Predictions of a model fitted to DFT (not first-principles results)

amorphous Si<sub>0.61</sub>Al<sub>0.31</sub>B<sub>0.08</sub>O<sub>1.805</sub> | ML-r2SCAN (remark: a learned potential made the glass) | static dielectric constant 4.6
amorphous titanium sodium oxynitride (Na/(Ti+Na) = 0.4, N/(N+O) = 0.83) | ML-r2SCAN (remark: a learned potential made the glass) | static dielectric constant 20
amorphous Ge<sub>0.6</sub>Si<sub>0.16</sub>Se<sub>0.24</sub> | ML-r2SCAN (remark: a learned potential made the glass) | static dielectric constant 18
amorphous Ga<sub>0.33</sub>Fe<sub>0.19</sub>Si<sub>0.23</sub>Se<sub>0.25</sub> | ML-r2SCAN (remark: a learned potential made the glass) | static dielectric constant 17